# Estimates from a network trained on simulations for known or invented materials (not first-principles results)

## film of crystalline Zr3NbC4 on amorphous Al2O3
ML-DFT-r2SCAN results
remark: a learned potential made the glass; this method failed a lab check
effective work function: 4.1 eV

## film of crystalline Os3Tc on amorphous HfO2
ML-DFT-r2SCAN results
remark: a learned potential made the glass; this method failed a lab check
effective work function: 4.5 eV

## Zn3Lu on amorphous Al2O3
ML-DFT-r2SCAN results
remark: a learned potential made the glass; this method failed a lab check
effective work function: 3.6 eV

## crystalline W3Pt on amorphous Al2O3 with 2 O/nm² between them
ML-DFT-r2SCAN results
remark: a learned potential made the glass; this method failed a lab check
effective work function: 4.6 eV

## film of crystalline W3Zn on amorphous ZrO2
ML-DFT-r2SCAN results
remark: a learned potential made the glass; this method failed a lab check
effective work function: 3.9 eV

## largely disordered BeHf on amorphous ZrO2
ML-DFT-r2SCAN results
remark: a learned potential made the glass; this method failed a lab check
effective work function: 3.6 eV

## film of ReMg on amorphous HfO2
ML-DFT-r2SCAN results
remark: a learned potential made the glass; this method failed a lab check
effective work function: 3.3 eV

## film of largely disordered AgPb on amorphous ZrO2, interfacial oxygen 7 nm⁻²
ML-DFT-r2SCAN results
remark: a learned potential made the glass; this method failed a lab check
effective work function: 5.0 eV

## largely disordered Au3Al on amorphous ZrO2
ML-DFT-r2SCAN results
remark: a learned potential made the glass; this method failed a lab check
effective work function: 4.2 eV

## film of Nb3Al on amorphous SiO2
ML-DFT-r2SCAN results
remark: a learned potential made the glass; this method failed a lab check
effective work function: 4.0 eV

## Ni3V on amorphous Al2O3
ML-DFT-r2SCAN results
remark: a learned potential made the glass; this method failed a lab check
effective work function: 4.4 eV

## film of crystalline Zr3WC4 on amorphous Al2O3, interfacial oxygen 2 nm⁻²
ML-DFT-r2SCAN results
remark: a learned potential made the glass; this method failed a lab check
effective work function: 4.9 eV

## film of LaCa on amorphous HfO2
ML-DFT-r2SCAN results
remark: a learned potential made the glass; this method failed a lab check
effective work function: 3.2 eV

## crystalline Ta3MoN4 on amorphous ZrO2
ML-DFT-r2SCAN results
remark: a learned potential made the glass; this method failed a lab check
effective work function: 4.4 eV

## film of Sb3Ca on amorphous HfO2
ML-DFT-r2SCAN results
remark: a learned potential made the glass; this method failed a lab check
effective work function: 3.6 eV

## film of crystalline VC on amorphous HfO2, interfacial oxygen 4.5 nm⁻²
ML-DFT-r2SCAN results
remark: a learned potential made the glass; this method failed a lab check
effective work function: 4.0 eV

## PtZn on amorphous ZrO2
ML-DFT-r2SCAN results
remark: a learned potential made the glass; this method failed a lab check
effective work function: 4.3 eV

## film of crystalline MoTaN2 on amorphous HfO2, interfacial oxygen 7 nm⁻²
ML-DFT-r2SCAN results
remark: a learned potential made the glass; this method failed a lab check
effective work function: 5.1 eV

## film of Ni3Si on amorphous ZrO2
ML-DFT-r2SCAN results
remark: a learned potential made the glass; this method failed a lab check
effective work function: 4.3 eV

## film of Tl3Pt on amorphous HfO2
ML-DFT-r2SCAN results
remark: a learned potential made the glass; this method failed a lab check
effective work function: 3.9 eV

## crystalline AlW on amorphous ZrO2 with 7 O/nm² between them
ML-DFT-r2SCAN results
remark: a learned potential made the glass; this method failed a lab check
effective work function: 3.8 eV

## film of crystalline W3TaN4 on amorphous HfSiO4
ML-DFT-r2SCAN results
remark: a learned potential made the glass; this method failed a lab check
effective work function: 5.1 eV

## film of Y3Cd on amorphous SiO2
ML-DFT-r2SCAN results
remark: a learned potential made the glass; this method failed a lab check
effective work function: 3.3 eV

## film of CdNi on amorphous HfSiO4
ML-DFT-r2SCAN results
remark: a learned potential made the glass; this method failed a lab check
effective work function: 4.0 eV